Surrogate-model predictions

ML-estimated r2SCAN predicts that the Hf interstitial with charge +4 in tetragonal ZrO2 has a migration energy of 2.6 eV. surrogate HSE06 predicts that the nearest-neighbour configuration of Te occupying one O site and O at an interstitial site in monoclinic HfO2 has a binding energy for E_F pinned at the host's own trapped hole's level of 0.74 eV. ML-HSE06 predicts that the nearest-neighbour pair of Ca on the In sublattice and Zr on the In sublattice in bixbyite In2O3 has a Fermi-level-dependent binding energy at the host's own trapped hole's level of 0.01 eV. ML-HSE06 predicts that Cl substituting for C directly beside the O_C substitutional defect in 4H-SiC (space group P63mc) has an energy gain upon Cl_C(+2) + O_C(+1) → Cl_C–O_C(+3) of 0.76 eV. ML-HSE06 predicts that La substituting for Al with the Sn-on-Al substitution as its nearest neighbour in α-Al2O3 (remark: shallow levels aren't counted) has a CBM-referenced depth of ε(+2/+1) of 7.64 eV. estimated HSE06 gives the Al-on-Hf substitution adjacent to Sr on the Zr sublattice in Hf0.5Zr0.5O2 in hafnia's polar orthorhombic form, with Hf and Zr in alternate (001) planes a pair binding energy for a Fermi level at the host's own trapped hole's level of 1.07 eV. ML-predicted r2SCAN gives the H interstitial [-1] in Ga2O3 (space group C2/m) (β-phase) an energy barrier for diffusion (excluding formation) of 0.95 eV. ML-estimated HSE06 predicts that a nearest-neighbor pair of platinum in place of one silicon atom and a palladium atom occupying a silicon site in diamond cubic Si (space group Fd-3m) has a binding energy (positive if they attract) (Pd_Si(0) + Pt_Si(+1) → Pd_Si–Pt_Si(+1)) of 1.1 eV. ML-estimated HSE06 predicts that an O_N substitution paired with a K atom at an interstitial site in beta-Si3N4 has a fixed-charge binding energy for O_N(+1) + K_i(+1) → O_N–K_i(+2) of -0.63 eV. ML-estimated HSE06 predicts that P on Te's site next to interstitial Ni in zinc-blende ZnTe has a neutral complex dissociation energy of 1.18 eV. ML-predicted r2SCAN gives Mo migration by the vacancy mechanism in CoSi2 (space group Fm-3m) (fluorite-type, on Si's site, paired with a vacancy of Si) a migration energy of 2.13 eV. ML-predicted HSE06 predicts that a vacancy of N next to interstitial Na in zinc-blende BN has a fixed-charge binding energy (q = +2) of 0.14 eV.